1. amorphous La73Ti15Sr12 oxide: ML-r2SCAN with HSE06's shift (remark: a learned potential made the glass; this method failed a lab check) predicted E<sub>g</sub> (Tauc) 4.66 eV
2. ZnGa4Se5 (space group P-3m1), As on Se's site: ML-HSE06 (remark: further charges may be stable) (0/-1) CTL above the VBM 0.15 eV
3. film of Bi<sub>2</sub>TeO<sub>5</sub>(100) (Aem2) on Pr<sub>2</sub>O<sub>3</sub>(0001) (P-3m1): ML-r2SCAN+rVV10 (remark: this method failed a lab check) interfacial work of separation 0.67 J/m^2
4. PdBi<sub>3</sub> (space group I4/mmm): ML-r2SCAN shear modulus μ 12.0 GPa
5. La<sub>5</sub>Bi<sub>4</sub>Th (space group Immm): ML-r2SCAN+rVV10 B<sub>0</sub> 56 GPa
6. AlGe<sub>2</sub>Si<sub>2</sub>As (space group Imm2), missing As atom, at the chemical potential limit most favorable to the defect: ML-r2SCAN with HSE06 band edges (remark: further charges may be stable) energy of defect formation with the Fermi level at the gap centre 2.89 eV
7. SrSn<sub>2</sub>Ca<sub>2</sub> (space group P4/mmm): ML-r2SCAN formation enthalpy -0.71 eV atom⁻¹
8. Nb2Mo8Ga (space group P3m1): ML-r2SCAN formation enthalpy -0.06 eV atom⁻¹
9. ScCu<sub>4</sub>Fe (space group F-43m): ML-r2SCAN (remark: without LO-TO splitting) top zone-centre optical mode 324 cm^-1
10. β-(In<sub>x</sub>Ga<sub>1−x</sub>)<sub>2</sub>O<sub>3</sub> (x = 0.125)–β-(Al<sub>x</sub>In<sub>1−x</sub>)<sub>2</sub>O<sub>3</sub> (x = 0.75) heterointerface, pseudomorphic on β-Al<sub>0.75</sub>Ga<sub>1.25</sub>O<sub>3</sub>(001): an ML model of a dielectric-dependent hybrid + spin-orbit coupling (remark: this method failed a lab check) valence band offset of β-In<sub>0.25</sub>Ga<sub>1.75</sub>O<sub>3</sub> with respect to β-Al<sub>1.5</sub>In<sub>0.5</sub>O<sub>3</sub> 0.25 eV
11. Ca5Nb4O15 (space group P1): ML-r2SCAN predicted energy gap 3.38 eV
12. a-Ga<sub>27.7</sub>Ge<sub>5.3</sub>Hf<sub>4.9</sub>O<sub>62</sub>: ML-r2SCAN (remark: a learned potential made the glass) static dielectric constant ε<sub>0</sub> 11.8
13. Cu contact on Ge(001): ML-r2SCAN with HSE06 band edges (remark: this method failed a lab check) n-SBH 0.55 eV
14. AgCuFe<sub>2</sub>Se<sub>4</sub> (space group I-4), (110)-oriented surface, from the bulk band edges: ML-HSE06 ionization energy 6.24 eV
15. CdIn<sub>4</sub>P<sub>4</sub>Te (space group R3m), (11-20)-oriented surface, from the bulk band edges: ML-r2SCAN ionization energy 5.06 eV
16. a-Al<sub>26.8</sub>Ge<sub>11</sub>O<sub>62.2</sub>: ML-r2SCAN+rVV10 (remark: a learned potential made the glass) formation energy -2.72 eV atom⁻¹